Q: What does ML-r²SCAN+rVV10 shifted to the HSE06 gap give for monoclinic BiScLiNa₄H₇O₈ [P2₁/c]?
A: The direct absorption at 589 nm is 0 per μm.